Sr2InAlO5 [P63/mmc], O vacancy (Va_O) diffusion, ion charge: -2, path: the easiest; ML-HSE06 on a learned potential's paths; migration energy: 0.6 eV
YPd4In [F-43m], In vacancy (Va_In) diffusion, path: the easiest; ML-r2SCAN on a learned potential's paths; migration energy: 1.4 eV
Lu5Mo2O12 [C2], interstitial Lu (Lu_i) diffusion, ion charge: 3, path: the easiest; ML-r2SCAN+U on a learned potential's paths; migration energy: 2.0 eV
BaMg7Zn56O64 [Cm], Zn vacancy (Va_Zn) diffusion, ion charge: 2, path: the easiest; ML-HSE06 on a learned potential's paths; migration energy: 1.2 eV